Estimates for ideal, clean interfaces

Calculations on hexagonal Hf(10-11) on orthorhombic BaAu2P4(011) with surrogate r²SCAN+rVV10 (remark: this method failed a lab check: work of separation) yield a work of separation per unit area of 3 J/m².